ML estimates for real and hypothetical materials

According to ML-r2SCAN, LuF3 (space group P-3c1) has a band gap pressure coefficient of 41 meV/GPa.
At the ML-r2SCAN level, Cs14PtO9 (space group I-42m, No. 121) shows a band gap pressure coefficient of 39 meV/GPa.
At the ML-r²SCAN+rVV10 level, BaAu2Se4 (space group Cc) shows a band gap pressure coefficient of -51 meV/GPa.
According to ML-r²SCAN+rVV10, PbSe2 (space group Ibam) has a band gap pressure coefficient of -104 meV/GPa.
According to ML-r2SCAN, LaNd2TeSe2F3 (space group Pnma, No. 62) (remark: 4f levels left out) has a band gap pressure coefficient of -9 meV/GPa.
According to ML-r2SCAN, Hg2S2O5 (space group P21/m, No. 11) has a band gap pressure coefficient of 2 meV/GPa.
According to ML-r2SCAN, YHfZrPt2AuSb4 (space group I212121, No. 24) has a band gap pressure coefficient of 12 meV/GPa.
At the ML-r²SCAN+rVV10 level, C13H12ClN3O3S (space group P-1, No. 2) shows a band gap pressure coefficient of -84 meV/GPa.